# Output of a DFT surrogate for known or invented materials (not first-principles results)

[ML-DFT-r2SCAN] CsV2O4(IO3)3 (space group Ima2): total (electronic + ionic) dielectric constant = 17
[ML-DFT-r2SCAN] Ag3AsS4 (silver thioarsenate) (space group Pmn21), (230) slab, from the bulk band edges: ionization energy = 5.7 eV
[ML-DFT-r2SCAN] (100) Y11Cu10 surface (space group I41/amd): work function Φ = 3.2 eV
[ML-r2SCAN with HSE06 band edges] Cu3Se2 on top of gallium antimonide (110) (remark: this method failed a lab check): Schottky barrier Φ_n = 0.4 eV
[ML-r2SCAN with HSE06 band edges] CuS on AlGaAs2(001) (remark: this method failed a lab check): Schottky barrier Φ_n = 1.1 eV
[ML-r2SCAN+rVV10] Y-terminated yttrium diboride (11−21)–lead(001) interface (remark: this method failed a lab check): ideal work of separation = 1.4 J m-2
[ML-r2SCAN+rVV10] cubic indium antimonide (110)/orthorhombic SrCaSi(001) (remark: this method failed a lab check): ideal work of separation = 1.2 J m-2
[ML-r2SCAN+rVV10] molybdenum monocarbide (10−11)–cobalt(0001) interface (remark: this method failed a lab check): ideal work of separation = 3.9 J m-2
[ML-DFT-HSE06] LaV2O6 (space group P-31m): estimated E_gap = 1.8 eV
[ML-r2SCAN with HSE06 band edges] In2TiO5 (indium titanate) (space group Pnma), H interstitial defect, growth conditions giving the lowest defect formation energy (remark: further charges may be stable): defect formation energy at mid-gap = -0.3 eV
[ML-r2SCAN with HSE06 band edges] Mg2GeO4 (magnesium orthogermanate) (space group Imma), Co on the Ge site, growth conditions giving the lowest defect formation energy (remark: further charges may be stable): defect formation energy at mid-gap = 0.9 eV
[ML-DFT-r2SCAN] Ga2Si2Te (space group I-42d), temperature: 300: κ_L (avg., isotopically pure, 300 K, r2SCAN-BTE) = 19 W/mK
[ML-r2SCAN+rVV10] melt-quenched amorphous Ge0.1As0.66Se0.24 (remark: a learned potential made the glass): mass density (ρ) = 4.6 g/cm3
[ML-DFT-HSE06] SrAgScSe3 (space group P21/m): electronic contribution to the dielectric constant = 6.8
[ML-r2SCAN+U] Sr2CoWO6 (strontium cobalt tungstate) (space group Pmmm), (010) slab, from the bulk band edges: ionization energy = 5.5 eV
[ML-DFT-r2SCAN] ScY5Te6 (space group C2/m): plasma energy ħω_p = 4.5 eV